Surrogate-model predictions

estimated HSE gives vanadium (V, which isn't a vacancy) on Si's site next to a vacancy of Si in 3C-SiC (F-43m) a binding energy E_b for (vanadium_Si–Va_Si)⁻¹ formed from vanadium_Si⁰ + Va_Si⁻¹ (energy cost of separating the pair) of 0.69 eV. surrogate HSE gives a pair made of a Cr interstitial and Sr at the Hf position in monoclinic HfO2 a binding energy E_b for Fermi level at the conduction band minimum (energy cost of separating the pair) of -0.27 eV.